Crystal; Symmetry; Theory; Effective hole mass [m_0]
ZnAl₂SeS₃; I4mm; ML-DFT-r2SCAN; 1.30
K8Mg2Tl4RuF18; Pmm2; ML-DFT-r2SCAN; 26.1